NiO4Te [#14]
functional: ML-r²SCAN+U
pressure derivative of the band gap: 20 meV/GPa

AsKO7PSc [#63]
functional: ML-r²SCAN
pressure derivative of the band gap: 57 meV/GPa

C30H30In2N2O16 [#2]
functional: ML-r²SCAN+rVV10
pressure derivative of the band gap: -70 meV/GPa

Ba2NiO8P2 [#12]
functional: ML-r²SCAN
pressure derivative of the band gap: 26 meV/GPa